Formula, Space group, Method, Heat of formation [eV atom⁻¹]
cubic TaBe3NbFeRe, "F-43m, #216", ML-DFT-r2SCAN, -0.2
Mg2Pt2Ga3, C2/m, ML-DFT-r2SCAN, -0.7
orthorhombic CaMg7Zr24Ti2In6, "Amm2, #38", ML-DFT-r2SCAN, -0.1
monoclinic Ca23CrSn4O32, "P2/m, #10", ML-r2SCANh, -2.9
monoclinic PbCuAsO4, "C2/c, #15", ML-DFT-r2SCAN, -1.2
trigonal Zr2ZnN, "P-3m1, #164", ML-revTPSS, -1.1
monoclinic NaTeO2F, "P21/m, #11", ML-r2SCAN+rVV10, -1.8
trigonal Ba2RhZn6, "P-3m1, #164", ML-DFT-r2SCAN, -0.2